Machine-learning estimates, not calculations

[surrogate DFT-HSE06] alpha-quartz GeO2 (P3121), Si on Ge's site next to W on Ge's site: pair binding energy for Fermi energy at the conduction band edge (isolated defects minus complex) = 0.09 eV
[ML-estimated DFT-HSE06] rhombohedral perovskite AlLaO3, pair made of a Ba substitutional on La and a N substitutional on O (BaLa–NO): pair binding energy for Ba_La′ + N_O^{•••} ⇌ (Ba_La-N_O)^{••} (isolated defects minus complex) = 0.68 eV
[ML-predicted DFT-HSE06] 4H-SiC (P6_3mc), pair made of a Ti substitutional on Si and a C self-interstitial (Ti_Si–C_i): pair binding energy for Ti_Si^{×} + C_i^{×} ⇌ (Ti_Si-C_i)^{×} (isolated defects minus complex) = 1.17 eV
[ML-DFT-HSE06] ferroelectric orthorhombic HfO2, pair made of a P substitutional on O and a Si substitutional on Hf (PO–SiHf): pair binding energy for P_O^{•} + Si_Hf^{×} ⇌ (P_O-Si_Hf)^{•} (isolated defects minus complex) = 2.1 eV
[ML-DFT-HSE06] monoclinic ZrO2 (P2_1/c), pair made of a Zr vacancy and Cr in an interstitial position (V_Zr–Cr_i): pair binding energy for V_Zr^{×} + Cr_i^{••} ⇌ (V_Zr-Cr_i)^{••} (isolated defects minus complex) = 3.2 eV
[estimated DFT-HSE06] C (Fd-3m), B on C's site next to interstitial Cr: pair binding energy for neutral pair from neutral constituents (isolated defects minus complex) = 5.6 eV
[ML-estimated DFT-HSE06] ZrHfO4 (Pc), pair made of a W substitutional on Hf and a Zn substitutional on Zr (WHf–ZnZr), an ordered alloy: pair binding energy for neutral pair from neutral constituents (isolated defects minus complex) = 5.32 eV
[estimated DFT-HSE06] alpha-quartz SiO2 (P3221), N on O's site next to interstitial Cu: pair binding energy for Fermi energy at mid-gap (isolated defects minus complex) = 2.01 eV
[ML-estimated DFT-HSE06] wurtzite GaN (P6_3mc), pair made of a Zr substitutional on Ga and H in an interstitial position (Zr_Ga–H_i): pair binding energy for Zr_Ga^{•} + H_i′ ⇌ (Zr_Ga-H_i)^{×} (isolated defects minus complex) = 1.21 eV
[ML-predicted DFT-HSE06] Si-I, pair made of an Ag substitutional and a N substitutional (AgSi–NSi): pair binding energy for Ag_Si′ + N_Si^{×} ⇌ (Ag_Si-N_Si)′ (isolated defects minus complex) = 2 eV
[ML-DFT-HSE06] beta-Ga2O3, pair made of a C substitutional on Ga and a Ca substitutional on Ga (CGa–CaGa): pair binding energy for C_Ga^{•} + Ca_Ga^{×} ⇌ (C_Ga-Ca_Ga)^{•} (isolated defects minus complex) = 1.22 eV
[ML-predicted DFT-HSE06] sapphire (Al2O3), pair made of a Cl substitutional on O and a Sr substitutional on Al (ClO–SrAl): pair binding energy for Fermi energy at the valence band edge (isolated defects minus complex) = 0.3 eV
[surrogate DFT-HSE06] diamond-cubic Ge (Fd-3m), vacancy of Ge next to interstitial Cl: pair binding energy for V_Ge′′′ + Cl_i^{•} ⇌ (V_Ge-Cl_i)′′ (isolated defects minus complex) = 2.23 eV
[ML-predicted DFT-HSE06] 2H-MoS2 (P63/mmc), Ga on Mo's site next to N on S's site: pair binding energy for Ga_Mo′′ + N_S′ ⇌ (Ga_Mo-N_S)′′′ (isolated defects minus complex) = -0.69 eV
[ML-predicted DFT-HSE06] zinc-blende GaP (F-43m), Se on P's site next to interstitial N: pair binding energy for Fermi energy at mid-gap (isolated defects minus complex) = 0.65 eV
[ML-predicted DFT-HSE06] wurtzite ZnO (P6_3mc), pair made of a Zn vacancy and Mn in an interstitial position (V_Zn–Mn_i): pair binding energy for V_Zn^{×} + Mn_i^{••} ⇌ (V_Zn-Mn_i)^{••} (isolated defects minus complex) = 4.3 eV